## Pm-3m Ca3BiN(110) on I4/mmm OsAl2(001), fit 2
ML-r2SCAN+rVV10 with HSE06 band edges results
valence offset (film less substrate): 0.52 eV

## non-crystalline Co₇₉Zr₁₄B₇ (at.%)
ML-r²SCAN results
remark: a learned potential made the glass; the modulus is about 15% above a fully relaxed glass's
Young's modulus: 142 GPa

## TeO₂–P₂O₅–La₂O₃ glass (62.1 mol% TeO₂, 19.3 mol% P₂O₅, 18.6 mol% La₂O₃)
ML-r²SCAN results
remark: a learned potential made the glass
static dielectric constant: 15.2

## Al₃Fe₄Si (P4/mmm)
ML-GGA-PBEsol results
phonon-limited resistivity at 300 K: 28.6 μΩ cm

## Au₃Pd₇Ni₂ (Fmmm), neutral Pd vacancy, Pd-rich chemical potentials
ML-r²SCAN results
formation energy: 0.97 eV

## WS₂(0001) on top of SeO₂(100)
ML-r2SCAN+rVV10 with HSE06 band edges results
valence offset (film less substrate): 3.95 eV

## GaCo₄Y₄(111̄) (C2/m)
ML-r2SCAN+rVV10 results
work function: 3.08 eV

## tin nitride (Fd3̄m), Sb replacing Sn
ML-HSE results
remark: further charges may be stable
transition level above valence band (+1/0): 1.60 eV